ML-DFT-r2SCAN gives Li$_{5}$Ga$_{2}$B$_{3}$S$_{10}$ [Pna2$_{1}$] an electron effective mass of 1.52 m_e.
ML-DFT-r2SCAN gives Sc$_{3}$GaO$_{6}$ [R-3] an electron effective mass of 3.8 m_e.
ML-DFT-r2SCAN gives HfB$_{12}$H$_{12}$ [Cc] an electron effective mass of 2.30 m_e.
ML-r2SCAN+rVV10 predicts that Rb$_{3}$O$_{4}$Mn [Imm2] has an electron effective mass of 8.2 m_e.
ML-DFT-r2SCAN predicts that Ga3Sn5F19 [I4cm] has an electron effective mass of 1.53 m_e.
ML-DFT-r2SCAN gives double perovskite Ca$_{2}$LuSbO$_{6}$ an electron effective mass of 0.54 m_e.
ML-r2SCAN+rVV10 gives CsRbAl$_{2}$Te$_{4}$ [C2/c] an electron effective mass of 0.59 m_e.
ML-r2SCAN+rVV10 predicts that Ba$_{5}$ZnS$_{6}$ [C2/m] has an electron effective mass of 0.55 m_e.